ML-r²SCAN predicts that CeGaPd in P-62m has a lowest plasma frequency of 2.06 eV. ML-r²SCAN+rVV10 gives Au2Bi5HSr in P2_12_12 a lowest plasma frequency of 1.93 eV. ML-r²SCAN predicts that CaCo3CuIn4Mg6 in C2/m has a lowest plasma frequency of 2.02 eV. ML-r²SCAN predicts that B2CrNb2Pd5 in Cmmm has a lowest plasma frequency of 1.88 eV.